MnCoRu10N12 (P4mm), neutral N vacancy, N-rich by ML-DFT-r2SCAN -> energy of formation 0.49 eV
CeNiAl (#189), neutral vacancy on the Ni sublattice, Ni-rich by ML-DFT-r2SCAN -> energy of formation 1.36 eV